Pt3Sc5N (P6_3/mcm), neutral N vacancy, at the N-rich extreme | ML-DFT (r2SCAN) | ΔE_f: 3.52 eV
HfSi2O6 (C2/c) | ML-DFT (r2SCAN) | high-frequency dielectric constant: 2.92
In4ClF3 (R3) | ML-DFT (r2SCAN) | high-frequency dielectric constant: 5.68
glassy 87HfO2·8.5Lu2O3·4.5Al2O3 | ML-r2SCAN with HSE06's shift (remark: a learned potential made the glass; this method failed a lab check) | estimated Tauc gap: 5.52 eV
CaSi3O6 (Cmmm) | ML-DFT (r2SCAN) | m_e*: 1.18 m0
GaBa2O3 (P2_1), H interstitial defect | an ML model of the study of a defect (r2SCAN, against HSE06's band edges) (remark: further charges may be stable) | defect formation energy at mid-gap under the most favorable growth conditions: 0.69 eV
Au(100)/1L-SnSe2 junction | ML-r2SCAN+rVV10 | rigid work of separation: 0.96 J m⁻²
Sb16Te21S3 (P-1), interstitial N | an ML model of the study of a defect (r2SCAN+rVV10, against HSE06's band edges) (remark: further charges may be stable) | defect formation energy at mid-gap under the most favorable growth conditions: 2.93 eV
(Ag,Li)O_x-inserted amorphous SiO2/HfO2 at a cation dose of 10.9×10¹⁴ cm⁻² (50% Ag, 50% Li) | ML-DFT (r2SCAN) (remark: a learned potential made the glass; this method failed a lab check; the HfO2 is largely crystalline) | Vth change: -1.018 V
Ta alloyed with Ca (T = 600 K) | ML-DFT (r2SCAN) | segregation free energy at grain boundaries (ΔF_seg): -1.18 eV
Zr2MoCu (P4/mmm) | ML-DFT (r2SCAN) | plasma energy: 5.00 eV
Ga4GeO8(20-1) on a GaP(110) substrate | ML-r2SCAN+rVV10 (remark: this method failed a lab check) | work of separation (WoS): 0.57 J m⁻²